We used a machine-learned model to estimate what the named method would give for every value below; these are not calculations or measurements. Some random noise has been added.

In the case of the ScNi/Si(001) interface with the Bi_Si substitutional defect (remark: an idealized interface), the dopant segregation energy (best interface site relative to the semiconductor interior, negative if the interface is preferred) from ML-r²SCAN is about -1.21 eV.
Entry for Zn occupying one Si site at the buried interface of alpha-FeSi2-covered Si(001) (remark: an idealized interface): ML-r²SCAN segregation energy = about -2.0 eV.
If ML-r²SCAN is used for H at an interstitial site at an interface site in the a-HfO2/Ge(001) stack (remark: an idealized interface; a learned potential made the glass), the resulting segregation energy (final minus initial energy as the dopant leaves the semiconductor interior for the best interface site) is about -1.6 eV.
For the segregation energy per dopant atom for the vanadium interstitial at the buried interface of TiPt3 (relaxed from COD 1539263)-covered Si(111) (remark: an idealized interface), the ML-r²SCAN value is -2.0 eV.
Evaluating the segregation energy (final minus initial energy as the dopant leaves the semiconductor interior for the best interface site) for substitutional Bi on the Si site located at the Si(001)/Zr2Cu (relaxed from COD 1524981) boundary (remark: an idealized interface) with ML-r²SCAN gives about -1.7 eV.
For a system consisting of a substitutional Ga atom located at the Si(111)/Os boundary (remark: an idealized interface), the ML-r²SCAN dopant segregation energy (best interface site relative to the semiconductor interior, negative if the interface is preferred) is about -0.8 eV.
Within the ML-r²SCAN approximation, the best-site segregation energy for an extra N atom between lattice sites at the interface that Si(110) forms with Zr5Ge3 (remark: an idealized interface) takes the value -2.3 eV.
Property: segregation energy (negative when the best interface site is more stable than a site inside the semiconductor); system: the F interstitial located at the Si(111)/Al boundary (remark: an idealized interface); ML-r²SCAN value: about -1.9 eV.
Going by ML-r²SCAN, the best-site segregation energy for substitutional Bi on the Si site at the boundary between Si(111) and a film of Y2In (remark: an idealized interface) should be about -1.9 eV.
The ML-r²SCAN dopant segregation energy for an interstitial F atom at the interface of Si(111) with an overlayer of Ru (remark: an idealized interface) is -1.3 eV.
Property: segregation energy; system: the Zn interstitial located at the Ge(111)/PtGa2 boundary (remark: an idealized interface); ML-r²SCAN value: about -1.90 eV.
In this work, the segregation energy (negative when the best interface site is more stable than a site inside the semiconductor) for the ZrSi/Ge(110) interface with one vanadium atom in an interstitial position (remark: an idealized interface) at the ML-r²SCAN level is -3.1 eV.
Based on ML-r²SCAN, the interface segregation energy (lowest-energy interface site minus semiconductor bulk site) for substitutional Sb at the interface that Ge(001) forms with a-La0.6Al0.4O1.5 (remark: an idealized interface; a learned potential made the glass) is estimated at -0.5 eV.
For reference, the ML-r²SCAN segregation energy (negative when the best interface site is more stable than a site inside the semiconductor) for the Pd interstitial where a-Ho0.7Si0.3O1.41N0.16 meets Ge(001) (remark: an idealized interface; a learned potential made the glass) is -0.21 eV.
For a system consisting of a substitutional Sb atom placed at the La4Rh3-on-Si(111) interface (remark: an idealized interface), the ML-r²SCAN interfacial segregation energy (energy at the preferred interface site, taking the semiconductor interior as zero) is -1.7 eV.
Applied to one Mg atom in place of a host Si atom at the plane of contact between PdGe and Si(001) (remark: an idealized interface), ML-r²SCAN gives the interface segregation energy as -2.86 eV.
In ML-r²SCAN, the interfacial dopant segregation energy associated with an interstitial Cr atom where Mg (hcp) meets Ge(001) (remark: an idealized interface) is about -2.10 eV.
The table lists the ML-r²SCAN segregation energy per dopant atom for Ba on SiGe(110) with Mg at a site normally held by Si at the interface (remark: an idealized interface) as -2.38 eV.
